Machine-learning estimates for possibly hypothetical materials (not simulated directly).

1. ScSr2Se2S4 (R3m): ML-r2SCAN+rVV10 vibrational free energy at 100 K 27.0 meV per atom
2. Nb3Ga3Fe17O34 (P1, #1): ML-r2SCAN+U vibrational free energy at 100 K 63.9 meV per atom
3. InLu3P4 (P-43m): ML-r²SCAN vibrational free energy at 100 K 29.8 meV per atom
4. SnOF2 (P3m1, #156): ML-r2SCAN+U vibrational free energy at 100 K 56.9 meV per atom
5. MgC2O2N2 (R3c, #161): ML-r²SCAN vibrational free energy at 100 K 125.9 meV per atom
6. MoS (Pnma, #62): ML-r²SCAN vibrational free energy at 100 K 44.5 meV per atom
7. La5Sb3 (P6_3/mcm, #193): ML-r2SCAN+rVV10 vibrational free energy at 100 K 8.6 meV per atom
8. BaSrBrN (Pnc2): ML-r²SCAN vibrational free energy at 100 K 21.0 meV per atom